| Compound | Functional | Remark | Schottky barrier Φ_n [eV] |
|---|---|---|---|
| Pt(110) (Fm-3m)/ScAuSn(110) (F-43m) Schottky contact | ML-r2SCAN+rVV10 with HSE06 band edges | this method failed a lab check | 0.29 |